{"compound": "CaMgAu4Ge2", "space_group": "R-3m", "method": "ML-r2SCAN meta-GGA", "second-order elastic constant C12 [GPa]": 78}
{"compound": "K4BaNa4O5", "space_group": "Pc", "method": "ML-r2SCAN+rVV10", "second-order elastic constant C12 [GPa]": 28}
{"compound": "ordered La2Sn0.5Si0.5", "space_group": "P4mm", "method": "ML-r2SCAN meta-GGA", "second-order elastic constant C12 [GPa]": 31}
{"compound": "Ga3CuO6", "space_group": "P-1", "method": "ML-r2SCAN meta-GGA", "second-order elastic constant C12 [GPa]": 121}